Estimates from a network trained on simulations for possibly hypothetical materials (not calculations):

We ran ML-r2SCAN on a neutral V_Ag center in Ba2Cd3AgGe4 (P-4m2) (Ag-rich limit) and found that its E_f is 0.76 eV. We ran ML-r2SCAN on a neutral O vacancy in CaMn(BO3)2 (R-3c) (O-rich) and found that its E_f is 3.57 eV. When a neutral Te vacancy in Co4Te7 (P-1) (Te-rich) is calculated with ML-r²SCAN+U, the E_f is 1.67 eV. When a neutral Se vacancy in Ca4SiSe2 (I-42d) (Se-rich) is calculated with ML-r2SCAN, the E_f is 4.90 eV. When a neutral V_S center in KY9Sb4S6 (Cmcm) (S-rich limit) is calculated with ML-r²SCAN+rVV10, the E_f is 5.00 eV. We ran ML-r2SCAN on a neutral V_Mg center in Mg6RhGa2 (P-62m) (Mg-rich limit) and found that its E_f is 1.00 eV. We ran ML-r2SCAN on a neutral V_Cd center in Cs4CdIn4Te7As6 (P-3m1) (Cd-rich limit) and found that its E_f is 1.86 eV. When a neutral V_Pd center in Sc5Pd2 (C2/c) (Pd-rich limit) is calculated with ML-r2SCAN, the E_f is 2.85 eV. When a neutral V_Se center in Rb6Ir2Se7 (C2/c) (Se-rich limit) is calculated with ML-r²SCAN+rVV10, the E_f is 1.78 eV. We ran ML-r2SCAN on a neutral V_Zn center in Ru2Zn2Ge (P4/mbm) (Zn-rich limit) and found that its E_f is 1.35 eV. When a neutral Hf vacancy in Sr2CeHfO6 (P21/c) (Hf-rich) is calculated with ML-r2SCAN, the E_f is 15.62 eV. When a neutral V_O center in Rb3YNb2O8 (P-3m1) (O-rich limit) is calculated with ML-HSE06, the E_f is 5.84 eV. When a neutral V_Zn center in La3Co2Zn3 (Cmcm) (Zn-rich limit) is calculated with ML-PBEsol, the E_f is 0.94 eV. We ran ML-r2SCAN on a neutral O vacancy in Cd4Al2Si2O11 (C2) (O-rich) and found that its E_f is 4.34 eV. When a neutral N vacancy in Y3AlN4 (Cm) (N-rich) is calculated with ML-r2SCAN, the E_f is 2.95 eV. When a neutral V_C center in Hf2ThB24P3C4 (P-6m2) (C-rich limit) is calculated with ML-r2SCAN, the E_f is 2.21 eV.